# Approximate values from a learned model for materials that may not exist (not calculations)

1. Ir₃La₂Ta in P4mm: ML-r²SCAN Re ε_r at 633 nm wavelength 3.1
2. Ca₂Fe₂O₇ in Fd-3m: ML-r2SCAN+U Re ε_r at 633 nm wavelength 4.2